Output of a DFT surrogate (not simulated directly).

ML-r2SCAN gives non-crystalline In0.37Y0.36Sn0.27Ox (remark: a learned potential made the glass) a total dielectric constant (electronic + ionic) of 16.7.
ML-r2SCAN predicts that non-crystalline Sn0.54Ga0.34Mg0.12Ox (remark: a learned potential made the glass) has a total dielectric constant (electronic + ionic) of 13.4.
ML-r2SCAN predicts that non-crystalline Si0.41Al0.28Ti0.21B0.1Ox (remark: a learned potential made the glass) has a total dielectric constant (electronic + ionic) of 6.68.
ML-r2SCAN gives non-crystalline Te0.37Ta0.34Si0.22Al0.07Ox (remark: a learned potential made the glass) a total dielectric constant (electronic + ionic) of 13.5.
ML-r2SCAN predicts that non-crystalline W0.51Mg0.31In0.18Ox (remark: a learned potential made the glass) has a total dielectric constant (electronic + ionic) of 11.0.
ML-r2SCAN gives non-crystalline Te0.6Sn0.24Zn0.16Ox (remark: a learned potential made the glass) a total dielectric constant (electronic + ionic) of 17.1.
ML-r2SCAN gives amorphous Si67Mg26Ni7 oxynitride with 50% N (remark: a learned potential made the glass) a total dielectric constant (electronic + ionic) of 8.4.
ML-r2SCAN predicts that amorphous Mg50Si27Co23 oxide (remark: a learned potential made the glass) has a total dielectric constant (electronic + ionic) of 9.0.
ML-r2SCAN gives non-crystalline B0.7Si0.19Ge0.11Ox (remark: a learned potential made the glass) a total dielectric constant (electronic + ionic) of 3.75.
ML-r2SCAN predicts that amorphous Hf61Y22Sc9Nb8 oxide (remark: a learned potential made the glass) has a total dielectric constant (electronic + ionic) of 20.1.
ML-r2SCAN gives non-crystalline In0.37Ti0.37Ga0.26Ox (remark: a learned potential made the glass) a total dielectric constant (electronic + ionic) of 18.2.
ML-r2SCAN gives a-Zn–Ga–Ge–Si (39 at.% Zn, 33 at.% Ga, 8 at.% Ge and 20 at.% Si) (remark: a learned potential made the glass) a total dielectric constant (electronic + ionic) of 19.1.